Estimated by a model fitted to DFT

ML-r2SCAN+rVV10 run on Li2Se(111) deposited on tetragonal ZrO2(100) finished: ideal work of separation = 1.25 J m-2
ML-r2SCAN+rVV10 run on P63/mmc Ru(0001) on P6/mmm NbAu2(11-20) finished: ideal work of separation = 4.39 J m-2